Estimates, from a fitted model

compound | ML-estimated band gap [electronvolts]
NdS4Sn3, 1.1
Rb₂PdSe₈, 1.5
BaLi₂SnSe₃.₂S₀.₈, 2.3
Mg₂MoSeO₇, 4.6
Li₄Be₃P₃Cl₀.₉F₀.₁O₁₂, 7.9
Ba2ErTaO6, 4.5
RbDyMgTe₃, 2.1
Dy₂Zr₂O₇, 4.8
KScP₂S₇, 2.6
La₂FeMoO₆, 0.33
Ag₃OCl₀.₄₄I₀.₅₆, 1.3
BaCaGe₂O₆ (space group C2/c), 4.8
K2TiAg2S4, 2.3
CsPbBr₂Cl, 2.5
Ga1.94Cu0.06O3, 4.5
Si₀.₉₉Ge₀.₀₁, 1.1